Surrogate-model predictions

{"compound": "β-Ga2O3", "system": "substitutional Mo on the Ga site with one H atom in an interstitial position as its nearest neighbour", "method": "ML-estimated HSE06", "charge-conserving binding energy for Mo_Ga(+1) + H_i(+1) → Mo_Ga–H_i(+2) [eV]": -0.32}
{"compound": "wurtzite BeO", "system": "one W atom in place of a host Be atom and Cl on the O sublattice on neighbouring sites", "method": "ML-predicted HSE06", "binding energy (positive if they attract) (Cl_O(+1) + W_Be(-1) → Cl_O–W_Be(0)) [eV]": 1.93}
{"compound": "wurtzite AlN", "space_group": "P63mc", "system": "complex of carbon replacing an aluminum atom and hafnium on the aluminum site", "method": "ML-predicted HSE06", "remark": "shallow levels aren't counted", "energy of the +2/+1 transition below the conduction band bottom [eV]": 2.38}
{"compound": "zinc-blende ZnSe", "system": "Ge_Zn–V_Zn complex, q = 0", "method": "estimated r2SCAN", "migration barrier [eV]": 1.77}
{"compound": "α-Al2O3", "system": "complex of Fe in place of one Al atom and a C atom at an interstitial site", "method": "ML-predicted HSE06", "binding energy for Fe_Al(-1) + C_i(-1) → Fe_Al–C_i(-2) [eV]": 0.75}
{"compound": "sinoite (Si2N2O)", "system": "Ga-on-Si substitution with I on the O sublattice as its nearest neighbour", "method": "surrogate HSE06", "binding energy (attraction positive) for Ga_Si(0) + I_O(+1) → Ga_Si–I_O(+1) [eV]": 1.85}
{"compound": "zincite (ZnO)", "system": "Ta-on-Zn substitution adjacent to Ta occupying one Zn site", "method": "ML-predicted HSE06", "binding energy for Ta_Zn(+2) + Ta_Zn(+2) → Ta_Zn–Ta_Zn(+4) [eV]": -1.39}
{"compound": "β-Si3N4", "system": "Se on the N sublattice next to a vacancy left by a missing Si atom", "method": "estimated HSE06", "pair binding energy (Se_N(+1) + v_Si(0) → Se_N–v_Si(+1)) [eV]": 3.45}
{"compound": "CdTe", "system": "Sn_Cd bound to a nearest-neighbour Cd vacancy in charge state 0, zinc-blende", "method": "estimated r2SCAN", "migration enthalpy [eV]": 1.45}
{"compound": "wurtzite GaN", "system": "first-neighbour pair formed by one Cr atom in an interstitial position and In on the Ga sublattice", "method": "ML-HSE06", "pair binding energy at total charge +1 [eV]": 0.1}
{"compound": "crystalline InGaZnO4, with Ga and Zn ordered in rows", "system": "single Ga vacancy next to Si substituting for Zn", "method": "estimated HSE06", "reaction energy gain for Si_Zn(+2) + v_Ga(-3) → Si_Zn–v_Ga(-1) [eV]": 2.28}
{"compound": "hafnon (HfSiO4)", "system": "W-on-Hf substitution as a nearest neighbour of Ag occupying one Hf site", "method": "surrogate HSE06", "neutral complex dissociation energy [eV]": 5.56}
{"compound": "4H-SiC", "system": "single Pd atom replacing Si and one Ag atom in place of a host Si atom side by side", "method": "surrogate HSE06", "binding energy when E_F lies at the conduction band's bottom [eV]": -1.68}
{"compound": "hexagonal La2O3", "system": "C at a site normally held by O as a nearest neighbour of the Cd-on-La substitution", "method": "ML-HSE06", "neutral-state association energy [eV]": 3.48}
{"compound": "cubic diamond (C)", "system": "In occupying one C site and one Co atom in an interstitial position side by side", "method": "surrogate HSE06", "remark": "shallow levels aren't counted", "transition level above valence band (0/-1) [eV]": 4.92}
{"compound": "2H-MoS2", "space_group": "P63/mmc", "system": "complex of substitutional boron on the molybdenum sublattice and niobium replacing a molybdenum atom", "method": "ML-HSE06", "remark": "shallow levels aren't counted", "location of ε(0/-1) above the valence band edge [eV]": 0.19}
{"compound": "silicon", "system": "Pd on Si's site next to interstitial F", "method": "ML-predicted HSE06", "remark": "shallow levels aren't counted", "transition level for 0/-1 relative to the VBM [eV]": 0.87}
{"compound": "o-HfO2", "space_group": "Pca21", "system": "Se on O's site next to Sr on Hf's site", "method": "ML-HSE06", "complex binding energy for total charge -3 [eV]": 0.22}
{"compound": "monoclinic ZrO2", "system": "complex of La substituting for Zr and substitutional Zn on the Zr sublattice", "method": "estimated HSE06", "remark": "shallow levels aren't counted", "transition level above valence band (-1/-3) [eV]": 1.81}
{"compound": "fcc Al", "system": "S_Al-V_Al pair", "method": "ML-estimated r2SCAN", "migration energy [eV]": 0.95}
{"compound": "α-SnO", "system": "first-neighbour pair formed by one In atom in place of a host Sn atom and the Cd_Sn substitutional defect", "method": "ML-estimated HSE06", "E_B (neutral) [eV]": 0.19}
{"compound": "Ge", "system": "Cu_Ge–V_Ge pair with charge -2, diamond-cubic", "method": "ML-HSE06", "activation energy for migration [eV]": 0.88}
{"compound": "bulk 2H-WS2", "system": "P on S's site next to interstitial O", "method": "estimated HSE06", "remark": "shallow levels aren't counted", "transition level above valence band (0/-1) [eV]": 0.4}
{"compound": "bulk hexagonal BN", "system": "In_B-Fe_i complex", "method": "ML-predicted HSE06", "binding energy of the pair in charge state -2 [eV]": 1.83}
{"compound": "zincblende ZnS", "system": "vanadium interstitial adjacent to a calcium atom occupying a zinc lattice site", "method": "surrogate DFT-HSE06", "binding energy of the complex (Ca_Zn^{0} + vanadium_i^{-} → (Ca_Zn–vanadium_i)^{-}, energy cost of separating the pair) [eV]": 0.23}
{"compound": "rutile SnO2", "system": "Be-on-Sn substitution immediately neighbouring Cl substituting for O", "method": "estimated HSE06", "remark": "shallow levels aren't counted", "ε(0/-1) referenced to the valence band edge [eV]": 1.25}
{"compound": "Cu2O", "space_group": "Pn-3m", "system": "Co(i) in the +1 charge state, cuprite", "method": "ML-r2SCAN", "migration barrier [eV]": 0.44}
{"compound": "zinc-blende InP", "space_group": "F-43m", "system": "single Ta atom replacing In in the first coordination shell of Fe at an interstitial site", "method": "ML-estimated HSE06", "pair binding energy (Ta_In(+1) + Fe_i(0) → Ta_In–Fe_i(+1)) [eV]": 0.32}
{"compound": "zinc-blende GaAs", "space_group": "F-43m", "system": "nearest-neighbor pair of a molybdenum atom occupying a gallium site and magnesium on the gallium site", "method": "estimated HSE06", "binding energy (positive if they attract) (Fermi level at mid-gap) [eV]": 0.34}
{"compound": "bixbyite In2O3", "space_group": "Ia-3", "system": "vacancy on the indium site beside zinc on the indium site", "method": "surrogate HSE06", "energy lowering upon pairing, Zn_In(-1) + v_In(0) → Zn_In–v_In(-1) [eV]": 0.5}
{"compound": "CuAu-type InGaAs2", "system": "Fe replacing an In atom paired with a Fe atom at an interstitial site, an ordered alloy", "method": "estimated HSE06", "remark": "shallow levels aren't counted", "transition level above valence band (+1/0) [eV]": 0.14}
{"compound": "rutile TiO2", "system": "one Cl atom in an interstitial position with a single Sn atom replacing Ti as its nearest neighbour", "method": "ML-HSE06", "fixed-charge binding energy (q = 0) [eV]": -0.06}